# Estimates from a network trained on simulations for possibly hypothetical materials (not simulated directly)

At the ML-r²SCAN+U level, W7MoSi16O48 (C2) shows a VB1–VB2 splitting in the spin channel of the VBM of 0.03 eV.